Values estimated by a neural network for real and hypothetical materials.

AlMgNa₄As₃ [P2₁/c] | ML-r²SCAN | hole effective mass 1.31 m₀
AgTeO₂F [P2₁/m] | ML-r2SCAN+rVV10 | hole effective mass 2.75 m₀